Properties predicted by machine learning for known or invented materials.

Compound	Space group	Case	Functional	Remark	Result
amorphous Zr47Ti33Bi20 oxide	-	-	ML-r²SCAN+rVV10	a learned potential made the glass	dens. 5.8 g/cm3
largely disordered PtW/a-HfO2 interface, with 7 O/nm² at the interface	-	-	ML-r2SCAN	a learned potential made the glass	unrelaxed interfacial separation energy per unit area 2.6 J/m^2
Cu2Ag2PPd2	P-3m1, no. 164	-	ML-LDA	-	bulk modulus 164 GPa
Ti2Zn2YF15	R3c, no. 161	-	ML-PBE0	-	high-frequency dielectric constant 2.1
MoGaCdO4	P-4m2, no. 115	paired Ga-on-Mo and Mo-on-Ga antisites, charge: 0	ML-r²SCAN+U	-	swap energy ΔE_swap for two nearby atoms 0.9 eV
Y2RbCsTe4 (30-1) surface	C2/m, no. 12	-	ML-r²SCAN+rVV10	-	IP 4.5 eV
VNb3 (110) surface	Fm-3m, no. 225	-	ML-r²SCAN+rVV10	-	surface formation energy 2.5 J/m^2
a-Zr0.9Ga0.1O1.95/monolayer tungsten diselenide insulator-semiconductor interface	-	-	ML-r²SCAN with hybrid band edges	a learned potential made the glass; this method failed a lab check	conduction band offset (Zr0.9Ga0.1O1.95 relative to WSe2) 1.0 eV
La4Fe2Co6H11	R3	-	ML-r2SCAN	-	intrinsic resistivity at 300 K 97 micro-ohm cm
Co2Si on diamond(111)	-	-	ML-r²SCAN with HSE06 band edges	this method failed a lab check	electron injection barrier 4.3 eV
ordered Hg0.0625Zn0.9375	P-6m2, no. 187	Hg vacancy hopping, path: the easiest	ML-r²SCAN+rVV10 on a learned potential's paths	-	migration barrier 0.8 eV
amorphous Si67Mg25La4Y4 oxynitride with 6% N	-	-	ML-r2SCAN	a learned potential made the glass	energy of formation (E_form) -2.9 eV per atom
rhodium dioxide contact on SiGe(110)	-	-	ML-r²SCAN with HSE06 band edges	this method failed a lab check	electron injection barrier 0.7 eV
amorphous silicon lanthanum zirconium oxynitride (La/(Si+La+Zr) = 0.45, Zr/(Si+La+Zr) = 0.08, N/(N+O) = 0.2)	-	-	ML-r²SCAN with HSE06's shift	a learned potential made the glass; this method failed a lab check	estimated Tauc gap 4.4 eV
Sc2Si4O11	P21/c, no. 14	-	ML-HSE06	-	estimated energy gap 6.7 eV
amorphous Hf0.7Ga0.18La0.12O1.85	-	-	ML-r²SCAN+rVV10	a learned potential made the glass	Young's modulus of elasticity 131 GPa
Re3B contact on AlGaN2(000-1)	-	-	ML-r²SCAN with HSE06 band edges	this method failed a lab check	electron injection barrier 1.5 eV
K3NpO6	P21/c, no. 14	temperature: 300 K	ML-r2SCAN	-	lattice thermal conductivity κ_pure of isotopically pure material 1.0 W/(m K)
Ag2Te	P4/nmm	-	ML-r2SCAN	-	intrinsic resistivity at 300 K 45 micro-ohm cm
Li3Cd6InGa2Te12	I-42m	(211) surface	ML-r²SCAN+rVV10	-	IP 5.4 eV
amorphous SiO2/HfO2 with an oxide layer of 50% Be and 50% U	-	-	ML-r2SCAN	a learned potential made the glass; this method failed a lab check; the HfO2 is largely crystalline	Vth shift -0.06 V
amorphous Al0.35Sr0.34Ta0.18Ga0.13O1.51	-	-	ML-HSE06	a learned potential made the glass	estimated band gap including tail states 5.1 eV
Pt3Zn on Ge(110)	-	-	ML-r2SCAN	-	specific interface energy γi -0.4 J/m^2
La4Zn2In5Bi5P3	Cmmm	(010) surface	ML-RPBE	-	work function φ 4.0 eV
MgNiZn	Cmcm	-	ML-r2SCAN	-	bare plasma frequency ωpl 5.7 eV
Pd3Te8	P-31m, no. 162	-	ML-PBEsol	-	intrinsic resistivity at 300 K 30 micro-ohm cm
amorphous Ta0.81Ge0.13Nb0.06O2.44	-	-	ML-r2SCAN	a learned potential made the glass	static relative permittivity 17
cubic magnesium sulfide (100) on tetragonal bismuth oxychloride (001)	-	-	ML-r²SCAN+rVV10	this method failed a lab check	separation work 0.3 J/m^2
AlMn3Zr2	R-3m, no. 166	Zr vacancy hopping, path: the easiest	ML-r²SCAN on a learned potential's paths	-	migration barrier 1.5 eV
cobalt(0001)/fluorite-type cobalt disilicide (111) stack	-	-	ML-r²SCAN+rVV10	this method failed a lab check	ideal work of separation (W_sep) 3.9 J/m^2
Sn3Zn2Sr5O10	P3, no. 143	O vacancy	ML-r²SCAN with HSE06 band edges	further charges may be stable	charge-state transition level (0/-1) referenced to the VBM 2.8 eV
Al2ZnS4	I-42m, no. 121	Al antisite on the Zn site	ML-HSE06	further charges may be stable	charge-state transition level (0/-1) referenced to the VBM 3.7 eV